Within ML-r²SCAN+rVV10, hexagonal Hf(10-10) on a rhombohedral B(01-12) substrate, coincidence cell 4 (remark: this method failed a lab check) is found to have a work of separation of 4.76 J/m².

Within ML-r²SCAN+rVV10, trigonal Ge2Sb2Te5(0001) on a B2 NdZn(100) substrate (remark: this method failed a lab check) is found to have a work of separation of 2.06 J/m².

face-centered cubic Al(100) on a monoclinic HfSe3(101) substrate was studied in ML-r²SCAN+rVV10 (remark: this method failed a lab check), where its work of separation equals 1.04 J/m².

Within ML-r²SCAN+rVV10, cubic RbCl(100) on a B1 KF(100) substrate (remark: this method failed a lab check) is found to have a work of separation of 0.22 J/m².

Within ML-r²SCAN+rVV10, B1 HoAs(100) on a zinc-blende BN(111)B substrate (remark: this method failed a lab check) is found to have a work of separation of 1.56 J/m².

Fm-3m PbF2(111) on Fm-3m CaO(100) was studied in ML-r²SCAN+rVV10 (remark: this method failed a lab check), where its work of separation equals 0.73 J/m².

Within ML-r²SCAN+rVV10, hexagonal LaZn5(10-10) on a 3C-Ag(100) substrate (remark: this method failed a lab check) is found to have a work of separation of 2.24 J/m².

Within ML-r²SCAN+rVV10, orthorhombic Pd7Se4(100) on a cubic InP(110) substrate (remark: this method failed a lab check) is found to have a work of separation of 1.68 J/m².

Within ML-r²SCAN+rVV10, cubic TiRu(110) on a cubic BaSnO3(100) substrate, coincidence cell 2 (remark: this method failed a lab check) is found to have a work of separation of 3.08 J/m².

face-centered cubic Pt(110) on a cubic BaO(100) substrate was studied in ML-r²SCAN+rVV10 (remark: this method failed a lab check), where its work of separation equals 1.69 J/m².

Within ML-r²SCAN+rVV10, NaCl-type LiI(110) on a Cu3Au-type VIr3(111) substrate (remark: this method failed a lab check) is found to have a work of separation of 1.30 J/m².

rhombohedral LaAlO3(01-12) on a SiO2(100) (I-42d) substrate was studied in ML-r²SCAN+rVV10 (remark: this method failed a lab check), where its work of separation equals 2.94 J/m².